crystal & symmetry & functional & remark & result \\
\hline
amorphous Al65Si29Y6 oxynitride with 6% N & - & ML-DFT (r2SCAN) & a learned potential made the glass & formation energy -2.97 eV/atom \\
Ca$_2$YB$_7$Ir & Cmcm & ML-DFT (r2SCAN) & - & energy of formation -0.57 eV per atom \\